V6WMo2 (Fmmm) | ML-DFT (r2SCAN) | plasma energy: 6.41 eV
NpRh3Zn2 (P-3m1, No. 164) | ML-DFT (r2SCAN) | plasma energy: 2.52 eV
Ba4MgIn4Ag17 (I4/m, No. 87) | ML-DFT (r2SCAN) | plasma energy: 3.43 eV
Ni2AuIr (I4/mmm) | ML-DFT (r2SCAN) | plasma energy: 5.10 eV
Sc30Au5Se8S12 (Cmcm, No. 63) | ML-DFT (r2SCAN) | plasma energy: 1.97 eV
NdTe2O (Cmcm, No. 63) | ML-r²SCAN+rVV10 | plasma energy: 6.42 eV
La2RuGe (P21/m, No. 11) | ML-r²SCAN, from the Fermi surface | average Drude plasma frequency: 2.45 eV
LaZr4Cr2Co3Ir4 (P-3m1) | ML-DFT (r2SCAN) | plasma energy: 2.20 eV